ML estimates for real and hypothetical materials

Task: estimate the ML-r2SCAN meta-GGA result for NaHfAl12SnRh in Pnma.
Answer: plasma frequency 3.67 eV

Q: What does ML-r2SCAN meta-GGA give for DyCaLaAl2 in I4mm?
A: The plasma energy in r2SCAN is 2.55 eV.

Task: estimate the ML-r2SCAN meta-GGA result for Al10Si39Tc in No. 189.
Answer: plasma frequency 1.91 eV

Q: What does ML-r2SCAN meta-GGA give for Au4Zn3Ga intermetallic in No. 139?
A: The plasma frequency is 8.52 eV.

Task: estimate the ML-r2SCAN meta-GGA result for ordered Ba2.5Sr0.5Ag in No. 71.
Answer: plasma frequency 1.85 eV

Q: What does ML-r2SCAN meta-GGA give for CuRhPdAl intermetallic in No. 216?
A: The plasma frequency is 5.27 eV.

Task: estimate the ML-r2SCAN+rVV10 result for La4Bi2In2Se in C2/m.
Answer: plasma frequency 2.13 eV

Task: estimate the ML-r2SCAN meta-GGA result for lanthanum iridium platinum antimonide (La2Ir3PtSb4) in No. 115.
Answer: plasma frequency 3.75 eV